Here we consider Dy1 Ir1 Pd1, which has an ML-estimated electrical resistivity of 25 μΩ cm. Here we consider In2 Ti1, which has an ML-estimated electrical resistivity of 110 μΩ cm. Here we consider Nb₀.₈₅Ta₀.₁₅, which has an ML-estimated electrical resistivity of 21 μΩ cm.